Surrogate-model predictions

| Formula | Theory | Remark | Result |
|---|---|---|---|
| Pd(001)/W2C(101) (ζ-Fe2N type) interface | ML-estimated r2SCAN+rVV10 | this method has passed no lab check, and failed one on pairs that react | interface separation energy 4.35 J/m2 |
| Ni(001)/B-ended ScB2(11−21) (aluminium diboride type) interface | ML-estimated r2SCAN+rVV10 | this method has passed no lab check, and failed one on pairs that react | interface separation energy 4.89 J/m2 |
| Ce(111)/TaN(10−11) (ε-TaN structure) interface | ML-estimated r2SCAN+rVV10 | this method has passed no lab check, and failed one on pairs that react | interface separation energy 3.51 J/m2 |
| LuS(100)/Ba2NF(10-14) interface | ML-estimated r2SCAN+rVV10 | this method failed a lab check: work of separation | work of separation per unit area 0.8 J/m2 |